Compound & Symmetry & System & Functional & Remark & Transition level above valence band (+1/0) [eV] \\
\hline
HgMgP4Si2 & I-4, tetragonal & silicon vacancy (V_Si) & ML-HSE06 hybrid DFT & further charges may be stable & 0.83 \\
Ge3O8Th & P2_1/c, monoclinic & thorium interstitial (Th_i) & ML-HSE06 hybrid DFT & further charges may be stable & 4.51 \\
zinc aluminum selenide & I-4, tetragonal & selenium antisite on the aluminum site (Se_Al) & ML-HSE06 hybrid DFT & further charges may be stable & 1.12 \\
scandium orthotantalate & C2/m, monoclinic & tantalum vacancy (V_Ta) & ML-HSE06 hybrid DFT & further charges may be stable & 1.35 \\
thorium selenide Th2Se5 & Pbcn, orthorhombic & nitrogen on the selenium site (N_Se) & ML-HSE06 hybrid DFT & further charges may be stable & 0.01 \\
NaAlP2S6 & P-31c & S on Al's site & ML-DD-RSH-CAM & further charges may be stable & 1.45 \\
Bi2O7Si2 & C2/m, monoclinic & zirconium on the bismuth site (Zr_Bi) & ML-HSE06 hybrid DFT & further charges may be stable & 3.07 \\
ordered Mg0.5Cd0.5Se & P3m1, trigonal & selenium antisite on the cadmium site (Se_Cd) & ML-r2SCAN+rVV10 with HSE06 band edges & further charges may be stable & 0.69 \\